Approximate values from a learned model for known or invented materials (not first-principles results)

According to ML-DFT-r2SCAN, ScAl2Si in I4/mmm has a ρλ product along the best axis of 12.6 ×10⁻¹⁶ Ω m². According to ML-DFT-r2SCAN, Nb₂(PO₄)₃ in #15 has a ρλ product along the best axis of 94 ×10⁻¹⁶ Ω m². At the ML-DFT-r2SCAN level, TiV₂Ir in #40 shows a ρλ product along the best axis of 11.8 ×10⁻¹⁶ Ω m². According to ML-r2SCAN+rVV10, La5InTe5 in C2/m has a ρλ product along the best axis of 118 ×10⁻¹⁶ Ω m². At the ML-r2SCAN+rVV10 level, Sc₂BiB in #65 shows a ρλ product along the best axis of 12.7 ×10⁻¹⁶ Ω m². According to ML-DFT-r2SCAN, Y4Pt3Ru in Pm has a ρλ product along the best axis of 16.0 ×10⁻¹⁶ Ω m². According to ML-DFT-r2SCAN, CaCuInSb₂ in #119 has a ρλ product along the best axis of 94 ×10⁻¹⁶ Ω m². At the ML-DFT-r2SCAN level, CeSc₂S₂ in #166 shows a ρλ product along the best axis of 21.8 ×10⁻¹⁶ Ω m². According to ML-DFT-r2SCAN, La₈InGe₂Sb in #63 has a ρλ product along the best axis of 30.7 ×10⁻¹⁶ Ω m². According to ML-DFT-r2SCAN, Nb2Ni3Ir3 in Pmmm has a ρλ product along the best axis of 14.3 ×10⁻¹⁶ Ω m². At the ML-DFT-r2SCAN level, HfZrTiPd₄As₄ in #44 shows a ρλ product along the best axis of 132 ×10⁻¹⁶ Ω m². According to ML-DFT-r2SCAN, La₃Y₁₀In₆FeNi₁₂Ru₃ in #115 has a ρλ product along the best axis of 18.9 ×10⁻¹⁶ Ω m². At the ML-DFT-r2SCAN level, Y₃Ga₅ in #194 shows a ρλ product along the best axis of 21.6 ×10⁻¹⁶ Ω m². At the ML-DFT-r2SCAN level, NiIrAu₂ in #160 shows a ρλ product along the best axis of 7.7 ×10⁻¹⁶ Ω m². At the ML-DFT-r2SCAN level, Sc₅Co₃TcIr in #162 shows a ρλ product along the best axis of 17.9 ×10⁻¹⁶ Ω m². According to ML-DFT-r2SCAN, TaFeZn₂ in #123 has a ρλ product along the best axis of 13.8 ×10⁻¹⁶ Ω m².